Crystal & Symmetry & System & Functional & Remark & Result \\
\hline
Ca5Si2As6 & P-1 & C on As's site, in the growth that favours it most & ML-r²SCAN+rVV10 with HSE06 band edges & further charges may be stable & E_form (E_F at midgap) 2.0 eV \\
As2Te3 & R-3m & interstitial Na (Na_i) & an ML model of the study of a defect (r²SCAN+rVV10, against HSE06's band edges) & further charges may be stable & defect formation energy at mid-gap under the most favorable growth conditions 1.0 eV \\